Machine-learning estimates, not calculations

compound  method  remark  W_sep [J m⁻²]
P42/mnm IrO2(100) on Fd-3m Co3O4(110)  ML-estimated r2SCAN+rVV10  this method failed a lab check: work of separation  2.46
YMg(100) [Pm-3m] on top of YGe3(010) [Cmcm]  ML-estimated r2SCAN+rVV10  -  2.94
HfTe5(010) [Cmcm] on top of NaYS2(10-11) [R-3m]  ML-estimated r2SCAN+rVV10  this method failed a lab check: work of separation  0.31
TmAu(100) [Pm-3m] on top of LuRh2(100) [Fd-3m]  ML-estimated r2SCAN+rVV10  -  3.56
P-3m1 PtSe2(0001) on Pna21 MgSiN2(100)  ML-estimated r2SCAN+rVV10  this method failed a lab check: work of separation  0.66
YGe(001) [Cmcm] on top of Ti3O(0001) [P-31c]  ML-estimated r2SCAN+rVV10  -  2.69
MnO2(110) [P4_2/mnm] on top of CuAlSe2(101) [I-42d]  ML-estimated r2SCAN+rVV10  -  1.49
ScF3(110) [Pm-3m] on top of BaTiO3(100) [P4mm]  ML-estimated r2SCAN+rVV10  -  0.69
CuSe2(010) [Pnnm] on top of Ag2BaSnSe4(001) [I222]  ML-estimated r2SCAN+rVV10  this method failed a lab check: work of separation  0.29
BaNb4O6(001) [P4/mmm] on top of RbCl(100) [Fm-3m]  ML-estimated r2SCAN+rVV10  this method failed a lab check: work of separation  0.44
Mo5Si3(110) [I4/mcm] on top of Cu2GeTe3(010) [Imm2]  ML-estimated r2SCAN+rVV10  -  2.3
MoO2(100) [P4_2/mnm] on top of PdTe(0001) [P6_3/mmc]  ML-estimated r2SCAN+rVV10  -  0.98